Estimates, from a fitted model

Columns: ML-estimated mean atomic volume [Å³]; ML-estimated formation enthalpy [eV per atom]; ML-estimated thermal conductivity κ [W/(m K)]
Sr2YWS6 23 -1.75 1.0
Nb3Cu2Sb9S9I2 (P21/c) 26 -0.48 1.6
LiCa$_{2}$Al(CN$_{2}$)$_{4}$ 12.6 -0.70 3.8
Mg$_{4}$Ir$_{7}$Se$_{6}$ 17.5 -0.51 5.9
Rb$_{3}$Cd$_{2}$Cl$_{5}$ 31 -1.75 0.68
GeNd2Ni3 17.7 -0.55 11
RbZrZnF$_{7}$ 14.6 -3.47 1.3
Rb$_{2}$C$_{3}$O$_{2}$ 18.9 -0.86 1.7